rhombohedral Na2YGaI6 (R3, no. 146), (01-12)-oriented surface by ML-r2SCAN+rVV10 => ionization potential 6.00 eV
Fddd TiSi2(010) on F-43m CdTe(110) by ML-r2SCAN+rVV10 (remark: this method failed a lab check) => work of separation 0.99 J/m²
tetragonal CaY3Co4C4 (P-42m, no. 111), Y_C + C_Y antisite pair, charge: 0 by ML-DFT-r2SCAN => energy to exchange two nearby atoms 5.63 eV
triclinic C9H16B10O (P-1, no. 2), neutral O vacancy defect, oxygen-rich environment by ML-DFT-r2SCAN => defect formation energy 4.49 eV